Task: estimate the ML-HSE06 result for Sm(NO3)3·6H2O (P-1) (remark: 4f levels left out).
Answer: predicted band gap E_g 5.5 eV

Q: What does ML-r²SCAN+U+rVV10 give for the (01-12) surface of Pb2HfO4 (R-3m)?
A: The E_vac − E_VBM is 5.1 eV.

Task: estimate the ML-r²SCAN+D3 result for amorphous Ge14As10Se53S23 (remark: a learned potential made the glass).
Answer: predicted band gap E_g excluding band-tail states 1.9 eV

Q: What does ML-PBEsol give for Y3PdN2 (P63/mmc)?
A: The electron-phonon resistivity at 300 K is 42 μΩ-cm.

Task: estimate the ML-r²SCAN+rVV10 with HSE06 band edges result for t-ZrO2(101) deposited on rhombohedral Sr3P2O8(0001).
Answer: VBO (film relative to the substrate) -1.8 eV

Task: estimate the ML-r²SCAN+rVV10 result for AgErO2 (P3) (remark: 4f levels left out).
Answer: predicted band gap E_g 1.7 eV

Q: What does ML-r²SCAN give for Y10Cu6Te8Au11O6 (Cm)?
A: The heat of formation is -1.5 eV/atom.

Q: What does ML-r²SCAN give for PtZn4 (P4/mbm)?
A: The heat of formation is -0.3 eV/atom.